Note: every value here is a machine-learned estimate of the named method's result; none was calculated or measured. Some random noise has been added.

[estimated r2SCAN] The dopant segregation energy (best interface site relative to the semiconductor interior, negative if the interface is preferred) for Pd at an interstitial site at the plane of contact between Ti2Ga3 and Si(111) (remark: an idealized interface) is -2.0 eV.
According to estimated r2SCAN, the segregation energy (best interface site versus semiconductor bulk, negative values favour pile-up) for one O atom in an interstitial position at the SiGe(110) face beneath a layer of LaGe (remark: an idealized interface) equals -3.6 eV.
Estimated r2SCAN | the Cl_i defect at the plane of contact between Ti5Ge3 (Mn5Si3 type) and Ge(001) (remark: an idealized interface) | bulk-to-interface segregation energy | -2.1 eV
The value we adopt for the estimated r2SCAN segregation energy per dopant atom of an extra H atom between lattice sites sitting between the Eu film and the SiGe(001) surface (remark: an idealized interface) is -2.9 eV.
With exchange and correlation described by estimated r2SCAN, the dopant segregation energy (positive if the dopant prefers the semiconductor interior to every interface site) for interstitial B at the interface of a-Si0.7Ge0.3O2 on Si(001) (remark: an idealized interface; a learned potential made the glass) is -3.8 eV.
The estimated r2SCAN number for the interfacial dopant segregation energy of the NbSi2/Ge(110) heterointerface hosting one Bi atom in place of a host Ge atom (remark: an idealized interface) is -1.4 eV.
[estimated r2SCAN] The segregation energy (energy change on moving the dopant from inside the semiconductor to its most stable interface site) for one Al atom in an interstitial position at the Si(110) face beneath a layer of Er3Si5 (remark: an idealized interface) is -2.51 eV.
Result for Cl at an interstitial site at the Si(001) face beneath a layer of Zn (hcp) (remark: an idealized interface), estimated r2SCAN level, bulk-to-interface segregation energy: -4.6 eV.
